Estimates, from a fitted model

Furthermore, Mo$_{2}$P$_{2}$Sb$_{2}$SrZr$_{2}$ exhibits an ML-estimated enthalpy of formation from the elements of -0.84 eV/atom.